Estimated by a model fitted to DFT

Within ML-predicted r²SCAN+rVV10, cubic LuMg (110) on an orthorhombic potassium triselenide (010) substrate (remark: this method failed a lab check: work of separation) is found to have a work of separation of 2.84 J/m².

Within ML-predicted r²SCAN+rVV10, the Pt3Sn (111)–Al-terminated 211 MAX-type vanadium aluminum carbide (0001) interface (remark: this method has passed no lab check, and failed one on pairs that react) is found to have a work of separation of 4.08 J/m².

Within ML-predicted r²SCAN+rVV10, C2/m Ga4GeO8(001) on Fd-3m MgRh2O4(100) is found to have a work of separation of 2.06 J/m².

Within ML-predicted r²SCAN+rVV10, the yttrium (0001)–FeB-type titanium monoboride (210) interface (remark: this method has passed no lab check, and failed one on pairs that react) is found to have a work of separation of 3.1 J/m².

rhombohedral sodium yttrium sulfide (10-14) on a defect chalcopyrite zinc indium selenide (100) substrate was studied in ML-predicted r²SCAN+rVV10, where its work of separation equals 0.25 J/m².

orthorhombic Ir2Si (001) on a cubic TmAu (100) substrate was studied in ML-predicted r²SCAN+rVV10, where its work of separation equals 4.08 J/m².

Within ML-predicted r²SCAN+rVV10, bcc sodium (110) on a tetragonal yttrium disilicide (103) substrate is found to have a work of separation of 0.99 J/m².

Pm-3m FeCo(110) on F-43m LiZnN(110) was studied in ML-predicted r²SCAN+rVV10 (remark: this method failed a lab check: work of separation), where its work of separation equals 2.49 J/m².

C49 zirconium disilicide (001) on a hexagonal nickel nitride (11-21) substrate was studied in ML-predicted r²SCAN+rVV10, where its work of separation equals 3.64 J/m².

Within ML-predicted r²SCAN+rVV10, P42/mnm ZnF2(100) on I4mm BaSrTi2O6(100) [perovskite (110)] is found to have a work of separation of 1.68 J/m².

cubic BaNbO3 (100) on a cubic Laves phase ScNi2 (111) substrate was studied in ML-predicted r²SCAN+rVV10, where its work of separation equals 2.61 J/m².

Within ML-predicted r²SCAN+rVV10, tetragonal tantalum tetratelluride (100) on a hexagonal chromium antimonide (10-10) substrate is found to have a work of separation of 0.63 J/m².

Within ML-predicted r²SCAN+rVV10, P63/mmc Ti2InN(0001) on I4/mcm Cr5B3(112) is found to have a work of separation of 5.35 J/m².

hexagonal magnesium (0001) on a L10 platinum manganese (101) substrate was studied in ML-predicted r²SCAN+rVV10, where its work of separation equals 2.51 J/m².

Within ML-predicted r²SCAN+rVV10, WC-type molybdenum phosphide (0001) on a hexagonal YCu5 (0001) substrate is found to have a work of separation of 3.84 J/m².

Pm-3m ThRh3(110) on P63/mmc Cd(10-11) was studied in ML-predicted r²SCAN+rVV10, where its work of separation equals 3.17 J/m².